Formula	Symmetry	Method	Remark	Result
NaSH	P4/nmm	ML-HSE06 with spin-orbit coupling where it matters, averaged at 300 K, over all directions	-	direction-averaged hole mass from HSE06 1.4 m₀
amorphous Si₀.₅₇Ta₀.₃₈Ti₀.₀₅O₁.₈₇₇N₀.₂₀₉	-	an ML model of a learned potential	-	ρ 4.2 g/cm3
ZrTe(11-20) (P-6m2) on top of Sr(0001) (P6₃/mmc)	-	ML-r2SCAN+rVV10	this method failed a lab check	ideal work of separation 1.4 J/m^2
Y₂InCl₇	Pnma, orthorhombic	ML-r2SCAN+rVV10	-	electron effective mass 1.9 m₀
HfSn₃O₅	I4mm, tetragonal	ML-HSE06	-	high-frequency relative permittivity 5.7
CdSe(110) (F-43m) covered by Pd₂B(110) (Pnnm)	-	ML-r2SCAN+rVV10 with HSE06 band edges	this method failed a lab check	n-SBH 0.2 eV
amorphous Mg68Ga32 oxide	-	ML-r2SCAN+rVV10	a learned potential made the glass	ρ 3.8 g/cm3
Hf₉Os₄B (20-21) surface	P6₃/mmc, hexagonal	ML-r2SCAN	-	work function 3.7 eV
Mo7ZrO4	P1	ML-r2SCAN	-	room-temperature resistivity 81 μΩ cm
amorphous Ge₃₀Te₂₉As₂₆Se₁₅	-	ML-r2SCAN+rVV10	a learned potential made the glass	Young's modulus 25 GPa
Na₂O(111) (Fm-3m) on top of CuGaSe₂(110) (I-42d)	-	ML-r2SCAN+rVV10	this method failed a lab check	ideal work of separation 0.4 J/m^2
Ge₀.₁₅₆₂₅Sn₀.₈₄₃₇₅/Ge₀.₄₆₈₇₅Si₀.₅₃₁₂₅, strained to Ge (001)	-	ML-HSE06 + spin-orbit coupling	this method failed a lab check	conduction band offset (Si₀.₅₃₁₂₅Ge₀.₄₆₈₇₅ relative to Sn₀.₈₄₃₇₅Ge₀.₁₅₆₂₅) -0.2 eV